Surrogate-model predictions

When the complex formed by an interstitial F atom and an interstitial N atom in m-hafnium dioxide is calculated with ML-HSE06, the pair binding energy for F_i¹⁻ + N_i³⁻ ⇌ (F_i–N_i)⁴⁻ (positive = bound) is -0.1 eV.

When the complex formed by Bi on the Si site and Cl on the C site in 4H-carborundum is calculated with ML-predicted HSE06, the pair binding energy for Bi_Si¹⁺ + Cl_C³⁺ ⇌ (Bi_Si–Cl_C)⁴⁺ (positive = bound) is -1.44 eV.